Crystal; Symmetry; Functional; Result
Mg2Cu5Sb5; Pmmm; ML-DFT (r2SCAN); reflectance at 650 nm 57.6 %
Rb3Hg2Br2F5; I4/mmm; ML-r2SCAN shifted to the HSE06 gap; optical birefringence (λ → ∞) 0.115
RaFe2(SeO3)4; P2/c; ML-hybrid DFT (HSE06); αel 31.7 Å³ per formula unit
Y4Cu3Sb; Pmn21; ML-DFT (r2SCAN); ρλ product along the least favorable axis 51 ×10⁻¹⁶ Ω m²